Machine-learning estimates, not calculations

Task: estimate the ML-HSE06 result for In on the Mg sublattice next to Cr at an interstitial site in rock-salt MgO.
Answer: pair binding energy for a Fermi level at the valence band's top -1.42 eV

Q: What does ML-predicted HSE06 give for a single Na interstitial with the P-on-Si substitution as its nearest neighbour in Si-I?
A: The neutral complex dissociation energy is 0.07 eV.

Q: What does surrogate HSE06 give for Na on Zn's site next to interstitial vanadium (V, which isn't a vacancy) in wurtzite ZnO (P63mc)?
A: The pair binding energy for Na_Zn′ + vanadium_i^••• -> (Na_Zn-vanadium_i)^•• (positive = bound) is 1.91 eV.

Q: What does ML-HSE06 give for the Ta-on-Al substitution and C at an interstitial site side by side in alpha-Al2O3 (R-3c)?
A: The binding energy (attraction positive) for Ta_Al(-2) + C_i(-2) → Ta_Al–C_i(-4) is 0.84 eV.

Q: What does surrogate HSE06 give for the In_Hf-Li_Hf complex in monoclinic HfO2?
A: The E_B (neutral) is 1.01 eV.

Task: estimate the ML-HSE06 result for Mg occupying one Zr site directly beside Y substituting for Zr in monoclinic ZrO2.
Answer: fixed-charge binding energy for Mg_Zr(-2) + Y_Zr(-1) → Mg_Zr–Y_Zr(-3) -0.25 eV

Task: estimate the ML-estimated HSE06 result for the C_Si-Li_Si complex in α-quartz SiO2.
Answer: E_B (neutral) 1.6 eV

Q: What does ML-HSE06 give for Mo at a Ce site beside substitutional Mo on the Ce sublattice in ceria (CeO2) (Fm-3m)?
A: The binding energy of the -1 complex is 0.48 eV.

Q: What does ML-estimated HSE06 give for one Si atom in place of a host C atom adjacent to one Au atom in place of a host Si atom in 4H-SiC?
A: The binding energy associated with Au_Si(-2) + Si_C(0) → Au_Si–Si_C(-2) is 0.96 eV.

Task: estimate the ML-estimated HSE06 result for Hf on Al's site next to interstitial O in wurtzite AlN (P63mc).
Answer: defect-pair binding energy for Hf_Al(+1) + O_i(-2) → Hf_Al–O_i(-1) 1.99 eV

Q: What does ML-HSE06 give for a complex of a B_Al substitution and indium at a lanthanum site in rhombohedral LaAlO3?
A: The energy lowering upon pairing, B_Al(0) + In_La(0) → B_Al–In_La(0) is 0.17 eV.

Task: estimate the surrogate HSE06 result for a complex of a single S atom replacing O and an interstitial Cu atom at nearest-neighbour separation in Hf0.5Zr0.5O2 in hafnia's polar orthorhombic form, with Hf and Zr in alternate (001) planes.
Answer: binding energy when E_F lies at the conduction band's bottom 0.7 eV